1. SiSe<sub>2</sub>(100) [Ibam]/HfSiO<sub>4</sub>(101) [I4<sub>1</sub>/amd] heterojunction: ML-r2SCAN+rVV10 with HSE06 band edges valence offset (film less substrate) 0.50 eV
2. NiAl(110) on SiO2(0001) (quartz structure): ML-r2SCAN+rVV10 (remark: this method failed a lab check) work of separation 0.25 J/m²
3. NiIBr [P63mc], (10-13) surface: ML-r2SCAN adsorption energy of O by r2SCAN 2.48 eV
4. LaPtGe [P6<sub>3</sub>mc, hexagonal]: ML-r2SCAN resistivity at 300 K 102 μΩ cm
5. amorphous Si-Al-O-N (cation ratio Si:Al = 62:38, N/(N+O) = 0.32): an ML model of a learned potential density 2.72 g/cm³
6. AgZn<sub>2</sub>FeO<sub>4</sub> [I-42m, tetragonal], Fe antisite on the Zn site: ML-r2SCAN with HSE06 band edges (remark: further charges may be stable) transition level above valence band (+1/0) 1.62 eV
7. SrSi<sub>6</sub>N<sub>8</sub>(110) [Imm2]/Nb<sub>2</sub>O<sub>5</sub>(001) [C2/c] heterojunction: ML-r2SCAN+rVV10 with HSE06 band edges valence offset (film less substrate) 1.96 eV
8. Sn<sub>6</sub>SbAsSe<sub>8</sub> [P2<sub>1</sub>/c, monoclinic], neutral Se vacancy, Se-rich conditions: ML-r2SCAN formation energy 1.62 eV